ML estimates for real and hypothetical materials (not calculations):

## BaCu2P2S6 (No. 6)
ML-DFT-r2SCAN results
high-frequency dielectric constant ε∞ (r2SCAN): 5.83

## SrB2S4 (No. 14), N atom occupying a S lattice site (N(S))
ML-DFT-HSE06 results
remark: further charges may be stable
ε(−1/0) − Ev: 0.72 eV